Surrogate-model predictions

When the complex formed by a Cu interstitial defect and a Cu interstitial defect in baddeleyite-type hafnium dioxide is calculated with ML-predicted HSE06 (remark: shallow levels aren't counted), the (3+/4+) charge transition level below the CBM is 3.84 eV.

We ran ML-HSE06 on the complex formed by a Pt atom occupying a Si lattice site and a Ti atom occupying a Si lattice site in 4H-silicon carbide and found that its E$_{bind}$ (Pt$_{\mathrm{Si}}^{•}$ + Ti$_{\mathrm{Si}}^{×}$ ⇌ (Pt$_{\mathrm{Si}}$–Ti$_{\mathrm{Si}}$)$^{•}$, positive if bound) is 0.12 eV.